compound; symmetry; case; functional; remark; result
melt-quenched amorphous Al73Ca17Si10; -; -; ML-DFT (r2SCAN); a learned potential made the glass; density 2.82 g/cm³
MgCdSe2; Pna21; -; ML-r2SCAN+rVV10; -; shear modulus 15.1 GPa
SrLa3NiGaO8; Amm2, No. 38; -; ML-DFT (r2SCAN); without LO-TO splitting; top optical phonon 709 cm-1
HgSb2Cl12; P-1; -; ML-r2SCAN+rVV10 and HSE06; -; static permittivity 5.68
B7AlAs8; I4/mmm; interstitial As; ML-r2SCAN with HSE06 band edges; further charges may be stable; transition level above valence band (0/-1) 0.68 eV
Mg7Sc14AlFe9C8; P6_3/mmc, No. 194; -; ML-DFT (r2SCAN); -; estimated band gap 0.00 eV
Os; P63/mmc; dilute Si solute; ML-DFT (r2SCAN); -; heat of solution from its element 0.66 eV
LaC2 on a diamond(100) substrate; -; -; ML-r2SCAN with HSE06 band edges; this method failed a lab check; electron barrier 4.30 eV
Ge0.5625Si0.4375/Ge0.21875Si0.78125 heterojunction grown on Si0.75Ge0.25(001); -; -; ML-HSE06 with spin–orbit coupling; this method failed a lab check; hole barrier from the first layer into the second 0.35 eV
glassy Pt10Te56S34; -; -; ML-r2SCAN+rVV10; a learned potential made the glass; Young's modulus 20.4 GPa
In0.0625Al0.9375As/In0.125Ga0.875P on GaAs(001); -; -; ML-HSE06 with spin–orbit coupling; this method failed a lab check; hole barrier from the first layer into the second -0.16 eV
glassy (TiO2)0.663(Ga2O3)0.097(SiO2)0.194(In2O3)0.046; -; -; ML-r2SCAN+rVV10; a learned potential made the glass; formation energy -2.95 eV/atom
CuScO2; P6_3/mmc, No. 194; interstitial H; ML-hybrid DFT (HSE06); further charges may be stable; transition level above valence band (+1/0) 1.30 eV
Zn3HgGe4As6P2; C2, No. 5; Cu substitutional on Zn, growth conditions most conducive to defect formation; ML-r2SCAN with HSE06 band edges; further charges may be stable; formation energy with Fermi level in mid gap 0.29 eV
Na6AuC; P-1; -; ML-DFT (r2SCAN); -; plasma frequency 3.79 eV
CuTe on an O-terminated diamond(111) substrate; -; -; ML-r2SCAN with HSE06 band edges; this method failed a lab check; electron barrier 3.82 eV